- tetragonal MoO2(001) contact to InSe(0001) (P63/mmc): ML-r2SCAN+rVV10 with HSE06 band edges (remark: this method failed a lab check) electron injection barrier -0.3 eV
- P63/mmc Dy(0001) on C2/m Ga2O3(100): ML-r2SCAN+rVV10 with HSE06 band edges (remark: this method failed a lab check; 4f levels left out) electron injection barrier 0.0 eV
- hexagonal MoC(10-10) contact to Zn4As2O(001) (I4/mmm): ML-r2SCAN+rVV10 with HSE06 band edges (remark: this method failed a lab check) electron injection barrier 0.3 eV
- Cmcm BaPd(010) on Fm-3m Ba2MgWO6(100): ML-r2SCAN+rVV10 with HSE06 band edges (remark: this method failed a lab check) electron injection barrier 0.3 eV
- cubic TiW(111) [bcc (111)] contact to cubic InSb(111)B, lattice match 2: ML-r2SCAN+rVV10 with HSE06 band edges (remark: this method failed a lab check) electron injection barrier -0.1 eV
- cubic Al(100) contact to tetragonal Sr2ZnN2(001): ML-r2SCAN+rVV10 with HSE06 band edges (remark: this method failed a lab check) electron injection barrier 0.9 eV
- cubic YSe(100) contact to tetragonal InGaSb2(001) [zincblende (100)]: ML-r2SCAN+rVV10 with HSE06 band edges (remark: this method failed a lab check) electron injection barrier -0.1 eV
- P63/mmc Zn(0001) on Pca21 PtGeSe(010): ML-r2SCAN+rVV10 with HSE06 band edges (remark: this method failed a lab check) electron injection barrier 0.2 eV
- Fm-3m Pd(111) on R3m InSe(0001): ML-r2SCAN+rVV10 with HSE06 band edges (remark: this method failed a lab check) electron injection barrier 0.2 eV
- orthorhombic Hf3AlN(001) contact to cubic GaP(110): ML-r2SCAN+rVV10 with HSE06 band edges (remark: this method failed a lab check) electron injection barrier 1.1 eV
- P6/mmm TaB2(10-11) on P3121 BaZnO2(10-10): ML-r2SCAN+rVV10 with HSE06 band edges (remark: this method failed a lab check) electron injection barrier 1.3 eV
- hexagonal ThNi2(10-10) contact to monoclinic Pb2O3(100): ML-r2SCAN+rVV10 with HSE06 band edges (remark: this method failed a lab check) electron injection barrier 0.2 eV
- P63/mmc TaS2(0001) on Pmc21 ScAlN2(100) [wurtzite (11-20)]: ML-r2SCAN+rVV10 with HSE06 band edges (remark: this method failed a lab check) electron injection barrier 3.5 eV
- tetragonal BaNb4O6(001) contact to orthorhombic Ag2BaSnS4(001): ML-r2SCAN+rVV10 with HSE06 band edges (remark: this method failed a lab check) electron injection barrier 0.2 eV
- hexagonal ZrTe(10-11) contact to hexagonal CdBr2(0001): ML-r2SCAN+rVV10 with HSE06 band edges (remark: this method failed a lab check) electron injection barrier 0.1 eV
- cubic LuIr2(111) contact to tetragonal TlInSe2(100): ML-r2SCAN+rVV10 with HSE06 band edges (remark: this method failed a lab check) electron injection barrier 0.1 eV
- Fm-3m Al(110) on P-4m2 InGaP2(100) [zincblende (110)]: ML-r2SCAN+rVV10 with HSE06 band edges (remark: this method failed a lab check) electron injection barrier 0.9 eV
- cubic NbN(100) contact to tetragonal SnO2(110), lattice match 2: ML-r2SCAN+rVV10 with HSE06 band edges (remark: this method failed a lab check) electron injection barrier -0.5 eV
- Pa-3 CoS2(100) on Pm-3m BaZrO3(100): ML-r2SCAN+rVV10 with HSE06 band edges (remark: this method failed a lab check) electron injection barrier 3.1 eV
- cubic SmRh(111) contact to rhombohedral In6WO12(0001): ML-r2SCAN+rVV10 with HSE06 band edges (remark: this method failed a lab check; 4f levels left out) electron injection barrier 0.0 eV
- tetragonal Hf2Si(211) contact to cubic BaS(100): ML-r2SCAN+rVV10 with HSE06 band edges (remark: this method failed a lab check) electron injection barrier 0.2 eV
- hexagonal C(0001) contact to cubic NaI(100): ML-r2SCAN+rVV10 with HSE06 band edges (remark: this method failed a lab check) electron injection barrier 2.8 eV
- Fm-3m Pt(100) on Pnma CaH2(011), fit 3: ML-r2SCAN+rVV10 with HSE06 band edges (remark: this method failed a lab check) electron injection barrier 1.4 eV
- orthorhombic Ag3Sn(001) contact to cubic LiAlSi(110): ML-r2SCAN+rVV10 with HSE06 band edges (remark: this method failed a lab check) electron injection barrier 0.2 eV